Estimates for ideal, clean interfaces

Pm-3n Nb3Au(100) on P-6m2 WC(10-10) was studied in surrogate r2SCAN+rVV10, where its interfacial work of separation equals 4.4 J/m2.

Within surrogate r2SCAN+rVV10, Fd-3m ZrMo2(111) on I4/mmm WSi2(001) is found to have an interfacial work of separation of 4.8 J/m2.

Within surrogate r2SCAN+rVV10, YMg(100)/NbC(100) is found to have an interfacial work of separation of 2.33 J/m2.

Within surrogate r2SCAN+rVV10, Bi₂Ru₂O₇(111)/Mg(0001) is found to have an interfacial work of separation of 3.2 J/m2.

Within surrogate r2SCAN+rVV10, Fm-3m HfO2(111) on 6H SiC(0001)A is found to have an interfacial work of separation of 1.9 J/m2.

Within surrogate r2SCAN+rVV10, Pm-3m VIr3(110) on P6/mmm TaB2(10-12) is found to have an interfacial work of separation of 4.76 J/m2.

Within surrogate r2SCAN+rVV10, Y₃Ge₄(001)/SrF₂(111) (remark: this method failed a lab check: work of separation) is found to have an interfacial work of separation of 0.83 J/m2.

TbTe(100)/Bi₁₂GeO₂₀(100) was studied in surrogate r2SCAN+rVV10 (remark: this method failed a lab check: work of separation), where its interfacial work of separation equals 1.44 J/m2.

AlB2-type YSi₂(101̄1)/ZrIr₃(110) was studied in surrogate r2SCAN+rVV10, where its interfacial work of separation equals 4.77 J/m2.

Within surrogate r2SCAN+rVV10, Ti(0001) on a rock salt-structured HfN(001) substrate (remark: this method has passed no lab check, and failed one on pairs that react) is found to have an interfacial work of separation of 3.64 J/m2.

Ru₅Si₃(010)/Rb₂Se₃(010) was studied in surrogate r2SCAN+rVV10 (remark: this method failed a lab check: work of separation), where its interfacial work of separation equals 1.15 J/m2.

Within surrogate r2SCAN+rVV10, V₆Si₅(010)/Pt₃Ge₂(101) is found to have an interfacial work of separation of 3.33 J/m2.

CoGa₃(111)/Bi(011̄5) was studied in surrogate r2SCAN+rVV10, where its interfacial work of separation equals 1.18 J/m2.

Within surrogate r2SCAN+rVV10, Pt(111) on a scheelite-structured CaWO₄(001) substrate (remark: this method failed a lab check: a work of adhesion's change between two substrates) is found to have an interfacial work of separation of 0.59 J/m2.

VB₂(101̄1)/PdF₄(110) was studied in surrogate r2SCAN+rVV10 (remark: this method failed a lab check: work of separation), where its interfacial work of separation equals 3.62 J/m2.

Within surrogate r2SCAN+rVV10, Ta₂Si(211)/PdGe(101) is found to have an interfacial work of separation of 3.08 J/m2.

Bi₂Ir₂O₇(100)/KAlF₄(001) was studied in surrogate r2SCAN+rVV10 (remark: this method failed a lab check: work of separation), where its interfacial work of separation equals 0.8 J/m2.

P21/m Ir4Si5(100) on Fm-3m BaF2(110) was studied in surrogate r2SCAN+rVV10 (remark: this method failed a lab check: work of separation), where its interfacial work of separation equals 0.59 J/m2.

Within surrogate r2SCAN+rVV10, Na(110) on La2SiO5(−101) (X1 oxyorthosilicate structure) (remark: this method failed a lab check: a work of adhesion's change between two substrates) is found to have an interfacial work of separation of 0.54 J/m2.

ScGe(111)/Cr₃C₂(001) was studied in surrogate r2SCAN+rVV10, where its interfacial work of separation equals 3.43 J/m2.

NdZn(110)/MgCN₂(112̄0) was studied in surrogate r2SCAN+rVV10 (remark: this method failed a lab check: work of separation), where its interfacial work of separation equals 1.11 J/m2.

Within surrogate r2SCAN+rVV10, FePd(101)/Ca(100) is found to have an interfacial work of separation of 2.43 J/m2.

Within surrogate r2SCAN+rVV10, Fd-3m ZrW2(110) on Pm-3m PrHg(110) is found to have an interfacial work of separation of 3.09 J/m2.

Within surrogate r2SCAN+rVV10, Mo₂N(101)/Ca₄Al₆O₁₃(100) (remark: this method failed a lab check: work of separation) is found to have an interfacial work of separation of 1.17 J/m2.